A fitted model's guesses for known or invented materials

Compound & Theory & Density [g/cm³] \\
\hline
amorphous Si36Mg33Sc26Ti5 oxynitride with 40% N & an ML model of a learned potential & 3.2 \\